an ML model of a learned potential gives amorphous Si53Mg47 oxynitride with 40% N a density of 2.81 g/cm³.
ML-r2SCAN meta-GGA predicts that Ti4Ge2ON (R-3m) has a plasma frequency of 4.17 eV.
ML-r2SCAN meta-GGA predicts that an amorphous SiO₂/HfO₂ gate stack with 75% Ra–25% Cs oxide dipole layer (remark: a learned potential made the glass; this method failed a lab check; the HfO2 is largely crystalline) has a threshold shift of -1.472 V.
ML-r²SCAN+rVV10 with HSE06 band edges predicts that Co(0001) on LiF(110) (rock salt structure) has an electron barrier of 6.07 eV.
ML-r²SCAN+rVV10 gives amorphous Al78Si22 at 2.171 g/cm³ (remark: a learned potential made the glass) a formation energy of 0.18 eV/atom.
ML-r2SCAN meta-GGA gives Bi₆ZrO₈(AsO₄)₂ (P2₁3) an energy of formation of -1.64 eV per atom.
ML-r²SCAN with hybrid band edges gives amorphous Ti2La2O7 on monolayer MoS2 (remark: a learned potential made the glass; this method failed a lab check) an electron barrier of 2.73 eV.
ML-HSE06 + SOC gives the InGaAs (68.75% In)/In₀.₅Al₀.₅As₀.₂₅P₀.₇₅ heterojunction, strained to GaSb (110) (remark: this method failed a lab check) a hole barrier from the first layer into the second of 0.33 eV.